{"formula": "Y₃ZrAl₈", "sg": "R3m", "xc": "ML-DFT (r2SCAN)", "imaginary part of the dielectric constant due to interband transitions at 0.5 eV": 47}
{"formula": "LaCu₃In₂", "sg": "Cmmm", "xc": "ML-DFT (r2SCAN)", "imaginary part of the dielectric constant due to interband transitions at 0.5 eV": 50}
{"formula": "In₃Te₂S₂", "sg": "C2/m", "xc": "ML-DFT (r2SCAN)", "imaginary part of the dielectric constant due to interband transitions at 0.5 eV": 10.5}
{"formula": "SnS₃", "sg": "P2₁/m", "xc": "ML-r2SCAN+rVV10", "imaginary part of the dielectric constant due to interband transitions at 0.5 eV": 6.5}
{"formula": "Ti₅P", "sg": "P-62m", "xc": "ML-DFT (r2SCAN)", "imaginary part of the dielectric constant due to interband transitions at 0.5 eV": 62}
{"formula": "Hf₃Rh₂₀B₆", "sg": "P4/m", "xc": "ML-DFT (r2SCAN)", "imaginary part of the dielectric constant due to interband transitions at 0.5 eV": 113}
{"formula": "Ca₂₁Ni₇Au₁₂", "sg": "P-6m2", "xc": "ML-DFT (r2SCAN)", "imaginary part of the dielectric constant due to interband transitions at 0.5 eV": 79}
{"formula": "Y2In8B3Pt12", "sg": "P4/mmm", "xc": "ML-DFT (r2SCAN)", "imaginary part of the dielectric constant due to interband transitions at 0.5 eV": 78}
{"formula": "TiTa₂Rh", "sg": "P4mm", "xc": "ML-DFT (r2SCAN)", "imaginary part of the dielectric constant due to interband transitions at 0.5 eV": 86}
{"formula": "ZrPtGe", "sg": "Pnma", "xc": "ML-DFT (r2SCAN)", "imaginary part of the dielectric constant due to interband transitions at 0.5 eV": 25.1}
{"formula": "Ga5Ir5Rh14", "sg": "P3m1", "xc": "ML-DFT (r2SCAN)", "imaginary part of the dielectric constant due to interband transitions at 0.5 eV": 162}
{"formula": "CaPt₂MnSi", "sg": "I-4m2", "xc": "ML-DFT (r2SCAN)", "imaginary part of the dielectric constant due to interband transitions at 0.5 eV": 52}
{"formula": "NbWNi", "sg": "P4/nmm", "xc": "ML-DFT (r2SCAN)", "imaginary part of the dielectric constant due to interband transitions at 0.5 eV": 48}
{"formula": "Ba₂Pd₂Ge", "sg": "C2/c", "xc": "ML-DFT (r2SCAN)", "imaginary part of the dielectric constant due to interband transitions at 0.5 eV": 34.5}
{"formula": "YSbTe", "sg": "I4/mmm", "xc": "ML-r2SCAN+rVV10", "imaginary part of the dielectric constant due to interband transitions at 0.5 eV": 9.0}
{"formula": "Sr₄YTmPd₂Au₂", "sg": "I4/mmm", "xc": "ML-DFT (r2SCAN)", "imaginary part of the dielectric constant due to interband transitions at 0.5 eV": 57}
{"formula": "Zr₂Rh₂Zn₃", "sg": "C2/m", "xc": "ML-DFT (r2SCAN)", "imaginary part of the dielectric constant due to interband transitions at 0.5 eV": 61}
{"formula": "La₂Ag₂Ge₂B", "sg": "C2/m", "xc": "ML-DFT (r2SCAN)", "imaginary part of the dielectric constant due to interband transitions at 0.5 eV": 27.0}
{"formula": "Sr₉Eu₂Sc₁₂Hg₂", "sg": "Cm", "xc": "ML-DFT (r2SCAN)", "imaginary part of the dielectric constant due to interband transitions at 0.5 eV": 56}
{"formula": "EuSiSn₃", "sg": "I4mm", "xc": "ML-DFT (r2SCAN)", "imaginary part of the dielectric constant due to interband transitions at 0.5 eV": 57}
{"formula": "YHfPd₄", "sg": "P6/mmm", "xc": "ML-DFT (r2SCAN)", "imaginary part of the dielectric constant due to interband transitions at 0.5 eV": 41.3}
{"formula": "NiSnAg", "sg": "R-3m", "xc": "ML-r2SCAN+rVV10", "imaginary part of the dielectric constant due to interband transitions at 0.5 eV": 44.9}
{"formula": "Ba₂Ag₄Sn₃Ge", "sg": "P-4m2", "xc": "ML-DFT (r2SCAN)", "imaginary part of the dielectric constant due to interband transitions at 0.5 eV": 68}
{"formula": "La₅Ga₄Zn", "sg": "P4/mmm", "xc": "ML-DFT (r2SCAN)", "imaginary part of the dielectric constant due to interband transitions at 0.5 eV": 23.5}
{"formula": "WB", "sg": "P63/mmc", "xc": "ML-DFT (r2SCAN)", "imaginary part of the dielectric constant due to interband transitions at 0.5 eV": 51}
{"formula": "InRhGaSb₂", "sg": "I-4m2", "xc": "ML-r2SCAN+rVV10", "imaginary part of the dielectric constant due to interband transitions at 0.5 eV": 43.3}
{"formula": "MgIn₈Al₆", "sg": "R-3", "xc": "ML-DFT (r2SCAN)", "imaginary part of the dielectric constant due to interband transitions at 0.5 eV": 217}
{"formula": "V3NSe3", "sg": "P21/m", "xc": "ML-DFT (r2SCAN)", "imaginary part of the dielectric constant due to interband transitions at 0.5 eV": 21.8}
{"formula": "Ru₂VSi", "sg": "P4/mmm", "xc": "ML-DFT (r2SCAN)", "imaginary part of the dielectric constant due to interband transitions at 0.5 eV": 18.0}
{"formula": "Sc₂Hf₅GaFe₂", "sg": "P4/mbm", "xc": "ML-DFT (r2SCAN)", "imaginary part of the dielectric constant due to interband transitions at 0.5 eV": 70}
{"formula": "Ba₂Pt₄Ga₃Sn", "sg": "P-4m2", "xc": "ML-DFT (r2SCAN)", "imaginary part of the dielectric constant due to interband transitions at 0.5 eV": 69}
{"formula": "Pd4Pt4Ge", "sg": "I4/mmm", "xc": "ML-DFT (r2SCAN)", "imaginary part of the dielectric constant due to interband transitions at 0.5 eV": 111}